ML estimates for known or invented materials (not calculations)

Formula  Symmetry  Case  Functional  Remark  Result
Pm-3m ScAl3(100) on R-3m RbYS2(10-14)  -  -  ML-r2SCAN+rVV10 with HSE06 band edges  this method failed a lab check  electron barrier 0.58 eV
MgPdGa6  C2/m  Pd and Ga on each other's sites, charge: 0  ML-r2SCAN  -  energy to exchange two nearby atoms 0.58 eV
Zr3Ru in contact with a-SiO2  -  -  ML-r2SCAN  a learned potential made the glass  unrelaxed work of separation 2.78 J/m²
1L BiOBr/ZrC(100)  -  -  ML-r2SCAN+rVV10 with HSE06 band edges  this method failed a lab check  electron barrier -0.47 eV
Ta3RuRh2  Imma  -  ML-r2SCAN  -  bulk modulus 260 GPa
Cs3Y3P8Se11S3  I-4  T = 300 K  ML-r2SCAN  -  isotopically pure lattice thermal conductivity 0.302 W/(m K)
Al0.0625Ga0.9375As0.5Sb0.5/InGaSb (In fraction 0.4375) heterojunction grown on GaSb(001)  -  -  ML-HSE06+SOC  this method failed a lab check  hole barrier from the first layer into the second -0.27 eV
LaAgTa2O7  P4/mmm  -  ML-HSE06  -  estimated band gap 3.04 eV